Machine-learning estimates, not calculations

- bixbyite indium(III) oxide (#206), selenium-carbon pair (Se_O–Cᵢ): ML-estimated HSE binding energy (positive if they attract) (Fermi level at the conduction band's bottom) 0.31 eV
- hexagonal lanthana (#164), boron-hydrogen pair (B_La–Hᵢ): ML-HSE binding energy (positive if they attract) (between neutral defects) 1.42 eV
- 2H-MoS2 (P63/mmc), Ga on Mo's site next to Sn on Mo's site: estimated HSE binding energy (positive if they attract) (Ga_Mo(0) + Sn_Mo(0) → Ga_Mo–Sn_Mo(0)) 0.27 eV
- α-quartz silica, germanium-copper pair (Ge_Si–Cuᵢ): ML-HSE binding energy (positive if they attract) (Ge_Si(0) + Cu_i(+1) → Ge_Si–Cu_i(+1)) 0.1 eV
- wurtzite gallium nitride, phosphorus-beryllium pair (P_Ga–Beᵢ): ML-predicted HSE binding energy (positive if they attract) (P_Ga(0) + Be_i(+2) → P_Ga–Be_i(+2)) 1.14 eV
- HfZrO4 (Pc), F on O's site next to O on Zr's site, an ordered alloy: ML-estimated HSE binding energy (positive if they attract) (F_O(-1) + O_Zr(-5) → F_O–O_Zr(-6)) 1.76 eV
- hafnium silicate (#141), copper-zirconium pair (Cu_Si–Zr_Si): ML-predicted HSE binding energy (positive if they attract) (Cu_Si(+1) + Zr_Si(+1) → Cu_Si–Zr_Si(+2)) 0.17 eV
- zincblende GeSi (#216), gold-lithium pair (Au_Ge–Liᵢ), ordered mixed crystal: ML-HSE binding energy (positive if they attract) (Au_Ge(-1) + Li_i(+1) → Au_Ge–Li_i(0)) 0.71 eV
- wurtzite AlN (P63mc), Fe on Al's site next to a vacancy of Al: ML-predicted HSE binding energy (positive if they attract) (Fe_Al(0) + v_Al(-3) → Fe_Al–v_Al(-3)) 0.36 eV
- silicon-I, silver-gallium pair (Ag_Si–Ga_Si): ML-predicted HSE binding energy (positive if they attract) (Ag_Si(0) + Ga_Si(-1) → Ag_Si–Ga_Si(-1)) 0.67 eV
- beta-silicon nitride, strontium-chromium pair (Sr_Si–Crᵢ): ML-estimated HSE binding energy (positive if they attract) (Sr_Si(-2) + Cr_i(+1) → Sr_Si–Cr_i(-1)) 2.04 eV
- rutile SnO2 (P42/mnm), Ca on Sn's site next to S on O's site: ML-predicted HSE binding energy (positive if they attract) (Ca_Sn(0) + S_O(+2) → Ca_Sn–S_O(+2)) 3.85 eV
- 4H-silicon carbide (#186), zinc-vacancy pair (Zn_Si–V_Si): ML-HSE binding energy (positive if they attract) (between neutral defects) 0.94 eV
- CuAu-I ordered InGaAs2 (P-4m2), Al on In's site next to interstitial vanadium (V, which isn't a vacancy), an ordered alloy: ML-predicted HSE binding energy (positive if they attract) (Al_In(0) + vanadium_i(+2) → Al_In–vanadium_i(+2)) 0.1 eV
- cubic boron arsenide (#216), beryllium-germanium pair (Be_B–Ge_B): ML-predicted HSE binding energy (positive if they attract) (Be_B(-1) + Ge_B(+1) → Be_B–Ge_B(0)) 0.44 eV
- wurtzite zinc oxide, phosphorus-hydrogen pair (P_Zn–Hᵢ): ML-estimated HSE binding energy (positive if they attract) (Fermi level at mid-gap) -0.9 eV
- 2H-tungsten diselenide (#194), carbon-oxygen pair (C_W–O_Se): ML-estimated HSE binding energy (positive if they attract) (C_W(0) + O_Se(0) → C_W–O_Se(0)) 0.06 eV
- B1 magnesium oxide, sulfur-hydrogen pair (S_O–Hᵢ): ML-estimated HSE binding energy (positive if they attract) (S_O(0) + H_i(-1) → S_O–H_i(-1)) 0.26 eV
- beta-gallium(III) oxide (#12), manganese-scandium pair (Mn_Ga–Sc_Ga): ML-predicted HSE binding energy (positive if they attract) (between neutral defects) 0.09 eV
- zincblende zinc sulphide (#216), oxygen-tin pair (O_S–Sn_Zn): estimated HSE binding energy (positive if they attract) (O_S(0) + Sn_Zn(0) → O_S–Sn_Zn(0)) 0.87 eV
- cubic yttria (#206), hafnium-magnesium pair (Hf_Y–Mg_Y): surrogate HSE binding energy (positive if they attract) (Hf_Y(+1) + Mg_Y(-1) → Hf_Y–Mg_Y(0)) 0.38 eV
- Si2N2O (Cmc21), Ca on Si's site next to Sn on Si's site: estimated HSE binding energy (positive if they attract) (Ca_Si(-2) + Sn_Si(0) → Ca_Si–Sn_Si(-2)) 0.1 eV
- zincblende boron nitride, yttrium-vacancy pair (Y_B–V_B): ML-HSE binding energy (positive if they attract) (Y_B(0) + v_B(-3) → Y_B–v_B(-3)) 1.58 eV
- m-zirconium dioxide, antimony-tin pair (Sb_Zr–Sn_Zr): ML-HSE binding energy (positive if they attract) (Sb_Zr(-1) + Sn_Zr(-2) → Sb_Zr–Sn_Zr(-3)) -0.14 eV